Estimated by a model fitted to DFT

diamond (C), substitutional Ge paired with substitutional Ti
functional: estimated HSE06 hybrid DFT
pair binding energy (Fermi energy at the valence band edge, energy cost of separating the pair): 0.01 eV

monoclinic HfO2 (P21/c), In-on-Hf substitution paired with interstitial C
functional: ML-predicted HSE06 hybrid DFT
pair binding energy (In_Hf^{-} + C_i^{4+} ⇌ (In_Hf-C_i)^{3+}, energy cost of separating the pair): 1.46 eV